Surrogate-model predictions

Calculations on the Mg(0001)/WSi$_2$(101) interface with ML-estimated r2SCAN+rVV10 (remark: this method has passed no lab check, and failed one on pairs that react) yield a work of separation of 2.1 J/m². With ML-estimated r2SCAN+rVV10, we obtain for Pm-3m TiRe(111) on P6/mmm NbB2(10-11) a work of separation of 4.2 J/m². With ML-estimated r2SCAN+rVV10, we obtain for Cd(0001) on ZrSi(111) (FeB structure) (remark: this method has passed no lab check, and failed one on pairs that react) a work of separation of 1.6 J/m². Calculations on monoclinic MoO$_2$(100) on a palmierite-type Sr$_3$V$_2$O$_8$(0001) substrate with ML-estimated r2SCAN+rVV10 (remark: this method failed a lab check: work of separation) yield a work of separation of 1.2 J/m². Calculations on tetragonal Ba$_3$TiS$_5$(001) on a cubic GeTe(100) substrate with ML-estimated r2SCAN+rVV10 yield a work of separation of 0.7 J/m². Calculations on Zr(0001) on MgTiO3(10−14) (ilmenite structure) with ML-estimated r2SCAN+rVV10 (remark: this method failed a lab check: a work of adhesion's change between two substrates) yield a work of separation of 2.1 J/m². With ML-estimated r2SCAN+rVV10, we obtain for Pmn21 Cu3PSe4(010) on Fdd2 PdF4(110) a work of separation of 1 J/m². With ML-estimated r2SCAN+rVV10, we obtain for I4/mmm In(101) on R-3m Sr3V2O8(0001) (remark: this method failed a lab check: work of separation) a work of separation of 0.5 J/m².